CdSeS (S fraction 0.9375)–Hg0.125Cd0.875Se0.0625Te0.9375 heterointerface on a (001) Zn0.125Cd0.875Te substrate by ML-HSE06+SOC (remark: this method failed a lab check) → valence band lineup (CdSe0.0625S0.9375 measured from Hg0.125Cd0.875Se0.0625Te0.9375) -0.80 eV
In0.125Ga0.875As0.625P0.375–ZnSSe (Se fraction 0.75) heterointerface on a (001) Si0.25Ge0.75 substrate by ML-HSE06+SOC (remark: this method failed a lab check) → valence band lineup (In0.125Ga0.875As0.625P0.375 measured from ZnS0.25Se0.75) 0.85 eV
In0.4375Ga0.5625As0.375Sb0.625–CdS heterointerface on a (001) ZnSe substrate by ML-HSE06+SOC (remark: this method failed a lab check) → valence band lineup (In0.4375Ga0.5625As0.375Sb0.625 measured from CdS) 2.17 eV
Zn0.625Mg0.375Se0.6875Te0.3125–Al0.8125Ga0.1875As0.75Sb0.25 heterointerface on a (110) AlP0.5Sb0.5 substrate by ML-HSE06+SOC (remark: this method failed a lab check) → valence band lineup (Zn0.625Mg0.375Se0.6875Te0.3125 measured from Al0.8125Ga0.1875As0.75Sb0.25) -0.71 eV
InGaAs (In fraction 0.75)–Zn0.6875Cd0.3125Se0.25Te0.75 heterointerface on a (001) InP substrate by ML-HSE06+SOC (remark: this method failed a lab check) → valence band lineup (In0.75Ga0.25As measured from Zn0.6875Cd0.3125Se0.25Te0.75) 0.06 eV
InP–In0.625Al0.375As0.6875Sb0.3125 heterointerface on a (001) In0.9375Al0.0625As substrate by ML-HSE06+SOC (remark: this method failed a lab check) → valence band lineup (InP measured from In0.625Al0.375As0.6875Sb0.3125) -0.42 eV
GaSb–Al0.5Ga0.5As0.3125Sb0.6875 heterointerface on a (110) Al0.1875Ga0.8125Sb substrate by ML-HSE06+SOC (remark: this method failed a lab check) → valence band lineup (GaSb measured from Al0.5Ga0.5As0.3125Sb0.6875) 0.31 eV
In0.25Ga0.75P0.3125Sb0.6875–InAs heterointerface on a (001) In0.625Al0.375As substrate by ML-HSE06+SOC (remark: this method failed a lab check) → valence band lineup (In0.25Ga0.75P0.3125Sb0.6875 measured from InAs) 0.41 eV